# Properties predicted by machine learning for possibly hypothetical materials (not calculations)

With ML-r2SCAN+rVV10, we obtain for monoclinic In2O2F (No. 7) a formation energy of -2.0 eV/atom.
With ML-HSE06, we obtain for Ag2NiI4 (Imma) a formation energy of -0.4 eV/atom.
Calculations on orthorhombic Ti3BC (No. 63) with ML-r²SCAN yield a formation energy of -0.8 eV/atom.
With ML-r²SCAN, we obtain for RhPd5Mn4 (R3m) a formation energy of -0.4 eV/atom.
With ML-r²SCAN, we obtain for orthorhombic NbCuNaSe3 (No. 62) a formation energy of -0.9 eV/atom.
With ML-r²SCAN, we obtain for tetragonal Zn4PdHf5 (No. 123) a formation energy of -0.3 eV/atom.
With ML-r2SCAN+rVV10, we obtain for monoclinic AlCuBiO4 (No. 7) a formation energy of -1.9 eV/atom.
With ML-r²SCAN, we obtain for monoclinic Sn4Co4Ge3Se7 (No. 11) a formation energy of -0.3 eV/atom.